Output of a DFT surrogate for materials that may not exist:

Within ML-r2SCAN+rVV10 with HSE06 band edges, the trigonal HfS2 (0001)/hexagonal Na3Sb (0001) interface is found to have a conduction offset (film less substrate) of -0.4 eV.
Within ML-r2SCAN+rVV10 with HSE06 band edges, the cubic CdF2 (111)/trigonal SiO2 (10-11) interface, fit 2 is found to have a conduction offset (film less substrate) of -3.5 eV.